Learned estimates of DFT results (not calculations)

| formula | symmetry | functional | resistivity × MFP along the best axis [×10⁻¹⁶ Ω m²] |
|---|---|---|---|
| Ba2CaLa2Mg4 | Cmm2 | ML-DFT (r2SCAN) | 27.0 |
| Zr6GaP2 | P-62m | ML-DFT (r2SCAN) | 20.3 |
| LaDySbO2 | I4mm | ML-DFT (r2SCAN) | 17.3 |
| Sr4RhAu | C2/c | ML-DFT (r2SCAN) | 30.4 |
| Ni3Pd | Pmm2 | ML-DFT (r2SCAN) | 5.96 |
| Y2CuSe | Cmcm | ML-DFT (r2SCAN) | 15.0 |
| Y2CrCo3 | R-3m | ML-DFT (r2SCAN) | 16.2 |
| Mg2Ti3Ru | R-3m | ML-DFT (r2SCAN) | 19.9 |
| Ti5TeP2 | I4/mcm | ML-DFT (r2SCAN) | 21.1 |
| RhSn4 | I4/mmm | ML-DFT (r2SCAN) | 13.9 |
| Ni3Ge2 | P4/mmm | ML-DFT (r2SCAN) | 9.9 |
| Sc3Ga2 | R-3c | ML-DFT (r2SCAN) | 23.3 |
| Zn2Rh8Cu | C2/m | ML-DFT (r2SCAN) | 10.4 |
| BaNi3Sn2 | P-6m2 | ML-DFT (r2SCAN) | 10.4 |
| Er3Ti26In6P6Ru6 | Cmce | ML-DFT (r2SCAN) | 19.3 |
| CrNi6Pd | P4/mmm | ML-DFT (r2SCAN) | 7.8 |